Approximate values from a learned model for possibly hypothetical materials.

formula & symmetry & method & m$_e$* [m₀] \\
\hline
CuMg$_2$VO$_6$ & P2$_1$/c & ML-r²SCAN & 3.3 \\
BiYTe3 & Pnma & ML-r²SCAN+rVV10, without spin-orbit coupling, over all directions & 0.54 \\
Cd$_3$SiP$_2$S$_2$ & P$\bar{4}$m2 & ML-r²SCAN & 0.175 \\
LaNiO6Te & #5 & ML-r²SCAN+U & 5.4 \\